Estimates for ideal, clean interfaces

With ML-r2SCAN+rVV10, we obtain for a Sn (100) coating on α-cristobalite-type SiO2 (101) (remark: this method failed a lab check: a work of adhesion's change between two substrates) a work of interfacial separation per unit area of 0.3 J/m^2. With ML-r2SCAN+rVV10, we obtain for I4/mcm Hf2Si (211) on a Pm-3m ScPd3 (100) substrate an interface separation energy of 3.9 J/m^2. With ML-r2SCAN+rVV10, we obtain for Fd-3m YRh2(110) on P42/nmc HfO2(100) (remark: this method failed a lab check: work of separation) an interface separation energy of 2.3 J/m^2. With ML-r2SCAN+rVV10, we obtain for Pm-3m LuPd (110) on a F-43m ScNiSb (110) substrate (remark: this method failed a lab check: work of separation) an interface separation energy of 2.4 J/m^2. With ML-r2SCAN+rVV10, we obtain for P-6m2 TaN(11-20) on Pnnm RuP2(010) (remark: this method failed a lab check: work of separation) an interface separation energy of 3.7 J/m^2. Calculations on Fddd TiSi2 (010) on a Fm-3m Ag (100) substrate with ML-r2SCAN+rVV10 yield an interface separation energy of 2 J/m^2. With ML-r2SCAN+rVV10, we obtain for I4/mmm MoSi2 (001) on a Cmcm CaTi2O4 (001) substrate an interface separation energy of 2 J/m^2. Calculations on Pm-3m TiRu(110) on Pm-3m K3OI(110) with ML-r2SCAN+rVV10 (remark: this method failed a lab check: work of separation) yield an interface separation energy of 0.5 J/m^2. Calculations on Fm-3m Th (111) on a P63/mmc VP (10-10) substrate with ML-r2SCAN+rVV10 yield an interface separation energy of 2.9 J/m^2. With ML-r2SCAN+rVV10, we obtain for C2/m NbTe2 (20-1) on a Fm-3m La (111) substrate an interface separation energy of 2.2 J/m^2. Calculations on Fm-3m DyH2 (110) on a P4/nmm TaMoN (001) substrate with ML-r2SCAN+rVV10 yield an interface separation energy of 1.7 J/m^2. Calculations on a Sn (100) coating on CaZrO3 (001) with ML-r2SCAN+rVV10 (remark: this method failed a lab check: a work of adhesion's change between two substrates) yield a work of interfacial separation per unit area of 0.7 J/m^2. Calculations on P-3m1 Ag2BaS2 (10-11) on an I-42d MgSiAs2 (001) substrate with ML-r2SCAN+rVV10 yield an interface separation energy of 0.4 J/m^2. With ML-r2SCAN+rVV10, we obtain for P-4m2 Si3Ge(110) [diamond structure (100)] on Pnma SrSnO3(010) an interface separation energy of 2.7 J/m^2. With ML-r2SCAN+rVV10, we obtain for Pnma CoB (110) on a P63/mmc Ru (0001) substrate an interface separation energy of 4.7 J/m^2. Calculations on Fm-3m DyH2 (110) on an Im-3m Li (110) substrate with ML-r2SCAN+rVV10 yield an interface separation energy of 1.1 J/m^2. Calculations on Pm-3m VTc(110) on R-3m B6P(10-11) with ML-r2SCAN+rVV10 (remark: this method failed a lab check: work of separation) yield an interface separation energy of 5.2 J/m^2. With ML-r2SCAN+rVV10, we obtain for P63/mmc NbSe2 (0001) on an I4/mmm WSi2 (101) substrate an interface separation energy of 1.1 J/m^2. With ML-r2SCAN+rVV10, we obtain for Fm-3m Pt (100) on a P42/mnm ZnF2 (101) substrate (remark: this method failed a lab check: work of separation) an interface separation energy of 0.8 J/m^2. With ML-r2SCAN+rVV10, we obtain for F-43m GaAs (100) on a Cmc21 Ca3Ti2O7 (100) substrate an interface separation energy of 1.2 J/m^2. Calculations on Fm-3m LaBi (100) on a P-3m1 Ti2O (0001) substrate with ML-r2SCAN+rVV10 yield an interface separation energy of 2.1 J/m^2. Calculations on Cmcm YGe3(010) on Pm-3m Ca3PN(110) with ML-r2SCAN+rVV10 (remark: this method failed a lab check: work of separation) yield an interface separation energy of 1.3 J/m^2. Calculations on Pmmn Cu3Sn (001) on an I-42d CdGeAs2 (110) substrate with ML-r2SCAN+rVV10 (remark: this method failed a lab check: work of separation) yield an interface separation energy of 1.3 J/m^2. Calculations on Fd-3m NdPt2 (111) on a Cmcm BaPd (010) substrate with ML-r2SCAN+rVV10 yield an interface separation energy of 1.8 J/m^2. With ML-r2SCAN+rVV10, we obtain for Pnma SrNbO3 (101) on a Pnnm OsP2 (101) substrate (remark: this method failed a lab check: work of separation) an interface separation energy of 2.3 J/m^2. Calculations on Fm-3m Pt (100) on a Fddd RuAl2 (111) substrate with ML-r2SCAN+rVV10 (remark: this method failed a lab check: work of separation) yield an interface separation energy of 4.6 J/m^2. Calculations on a K (110) coating on W2C (101) with ML-r2SCAN+rVV10 (remark: this method has passed no lab check, and failed one on pairs that react) yield a work of interfacial separation per unit area of 1 J/m^2. With ML-r2SCAN+rVV10, we obtain for R-3m Bi2Te2Se(0001) on Pbca ZnAs(001) an interface separation energy of 0.3 J/m^2. With ML-r2SCAN+rVV10, we obtain for I-4 Cu2ZnSnS4 (100) on a Pnma MoO3 (100) substrate an interface separation energy of 0.3 J/m^2. Calculations on Pm-3m YMg (100) on a Pm-3m HoRh (100) substrate with ML-r2SCAN+rVV10 yield an interface separation energy of 3.5 J/m^2. Calculations on P63/mcm Ta5N6 (10-10) on a Pm-3m RuAl (100) substrate with ML-r2SCAN+rVV10 yield an interface separation energy of 4.7 J/m^2. With ML-r2SCAN+rVV10, we obtain for Fm-3m Ag (100) on a Pm-3m Cu3Au (100) substrate an interface separation energy of 2.8 J/m^2.